Estimates, from a fitted model

For each compound: ML-estimated Debye temperature [K]; ML-estimated formation energy [eV/atom]; ML-estimated temperature of fusion [kelvin]; ML-estimated modulus of compression [GPa]; ML-estimated volume per atom [Å³ per atom]
CoOSb 410 -0.91 1418 147 14.13
NbTaCl0.15Ti0.85VZr 260 -0.14 1709 133 18.23
BaYFe1.2Al0.8O5 450 -3.00 1868 133 12.63
LuSi2Os3 320 -0.54 2437 235 15.28
CuEuY 180 -0.17 929 33.6 28.5
SrY2NiO5 420 -3.10 2280 138 13.00
Ce0.3Nd0.7Zn 210 -0.36 1118 51 24.7
Na6MnCr6O23 330 -1.86 852 37.2 14.24